Estimates for ideal, clean interfaces

estimated r2SCAN+rVV10 predicts that TiTe2 (0001) (P-3m1) with an In (101) (I4/mmm) overlayer has a work per unit area to separate the interface into two free surfaces of 0.55 J/m².
estimated r2SCAN+rVV10 predicts that YCu5 (0001) (P6/mmm) with an Yb (111) (Fm-3m) overlayer has a work per unit area to separate the interface into two free surfaces of 2.42 J/m².
estimated r2SCAN+rVV10 predicts that BN (110) (F-43m) with a BaBiO3 (010) (C2/m) overlayer has a work per unit area to separate the interface into two free surfaces of 1.95 J/m².
estimated r2SCAN+rVV10 predicts that WSe2 (0001) (P6_3/mmc) with a FePt (001) (P4/mmm) overlayer (remark: this method failed a lab check: work of separation) has a work per unit area to separate the interface into two free surfaces of 1.3 J/m².